Estimated by a model fitted to DFT

{"compound": "anatase TiO2", "system": "one Ti atom in place of a host O atom and a vacancy on the O sublattice on neighbouring sites", "method": "ML-estimated HSE06", "remark": "shallow levels aren't counted", "ε(+6/+4) − E_V [eV]": 2.86}
{"compound": "monoclinic HfO2", "space_group": "P21/c", "system": "Mg occupying one Hf site and interstitial Na side by side", "method": "surrogate HSE06", "remark": "shallow levels aren't counted", "transition level above valence band (+1/-1) [eV]": 0.99}
{"compound": "c-silicon", "system": "tellurium at a substitutional site next to vanadium at a substitutional site", "method": "ML-HSE06", "remark": "shallow levels aren't counted", "transition level above valence band (+1/0) [eV]": 1.08}
{"compound": "3C-SiC", "space_group": "F-43m", "system": "first-neighbour pair formed by a single C atom replacing Si and a single F atom replacing Si", "method": "ML-estimated HSE06", "remark": "shallow levels aren't counted", "transition level above valence band (+3/+2) [eV]": 0.28}